Crystal & Symmetry & System & Method & Remark & Result \\
\hline
Cs$_2$LiAlAs$_2$ & P$\bar{4}$m2 & native As interstitial (As$_\text{i}$), at the chemical potential limit most favorable to the defect & ML-r2SCAN with HSE06 band edges & further charges may be stable & midgap formation energy 1.84 eV \\
InPO4 & Cmcm & Tb on In's site, in the growth that favours it most & ML-r2SCAN with HSE06 band edges & further charges may be stable & midgap formation energy 0.62 eV \\
silicon disulfide (SiS$_2$) & Ibam & C interstitial defect (C$_\text{i}$) & an ML model of the study of a defect (r2SCAN+rVV10, against HSE06's band edges) & further charges may be stable & defect formation energy E$_f$ (E$_F$ at midgap, most favorable chemical potentials) 3.72 eV \\
KNaLaNbO5 & P4/nmm & Ba on K's site, in the growth that favours it most & ML-r2SCAN with HSE06 band edges & further charges may be stable & midgap formation energy -1.20 eV \\
Ag$_2$MgSiS$_4$ & I$\bar{4}$2m & Zr replacing Si (Zr$_\text{Si}$) & an ML model of the study of a defect (r2SCAN+rVV10, against HSE06's band edges) & further charges may be stable & defect formation energy E$_f$ (E$_F$ at midgap, most favorable chemical potentials) 1.09 eV \\
Cu$_2$BeSiS$_4$ & I$\bar{4}$2m & Ni replacing Cu (Ni$_\text{Cu}$), at the chemical potential limit most favorable to the defect & ML-r2SCAN with HSE06 band edges & further charges may be stable & midgap formation energy 0.80 eV \\
BaSr2MgSi2O8 & P-3m1 & Sc on Mg's site, in the growth that favours it most & ML-r2SCAN with HSE06 band edges & further charges may be stable & midgap formation energy -0.76 eV \\
ZnCaO$_2$ & I$\bar{4}$2d & Au interstitial defect (Au$_\text{i}$) & an ML model of the study of a defect (r2SCAN, against HSE06's band edges) & further charges may be stable & defect formation energy E$_f$ (E$_F$ at midgap, most favorable chemical potentials) 2.85 eV \\
CuNb3O8 & P21/c & Ti on Nb's site, in the growth that favours it most & ML-r2SCAN with HSE06 band edges & further charges may be stable & midgap formation energy -0.54 eV \\
Mg$_2$Ni$_3$O$_8$ & C2/m & Al replacing Ni (Al$_\text{Ni}$) & an ML model of the study of a defect (r2SCAN, against HSE06's band edges) & further charges may be stable & defect formation energy E$_f$ (E$_F$ at midgap, most favorable chemical potentials) 1.19 eV \\
ordered Mg$_{0.5}$Zn$_{0.5}$Se & P$\bar{4}$m2 & Al replacing Zn (Al$_\text{Zn}$), at the chemical potential limit most favorable to the defect & ML-r2SCAN+rVV10 with HSE06 band edges & further charges may be stable & midgap formation energy -0.45 eV \\
SrBe$_2$N$_2$ & I4/mcm & Hf replacing Be (Hf$_\text{Be}$), at the chemical potential limit most favorable to the defect & ML-r2SCAN with HSE06 band edges & further charges may be stable & midgap formation energy 1.90 eV \\